Machine-learning estimates, not calculations

The Ti_Al–Cu_i pair in θ-Al2O3 was studied in surrogate HSE, where its binding energy E_b (positive means attraction) for (Ti_Al–Cu_i)• from Ti_Al× + Cu_i• equals 0.36 eV. Within ML-estimated HSE, the Co_i–Co_i pair in Si is found to have a binding energy E_b (positive means attraction) for (Co_i–Co_i)•• from Co_i• + Co_i• of -0.26 eV. Within surrogate HSE, the Si_O–Cu_i pair in m-HfO2 is found to have a binding energy E_b (positive means attraction) for (Si_O–Cu_i)′ from Si_O′′ + Cu_i• of 1.77 eV. Within ML-HSE, the In_Ga–O_i pair in GaN is found to have a binding energy E_b (positive means attraction) for Fermi energy at the valence band edge of -0.1 eV.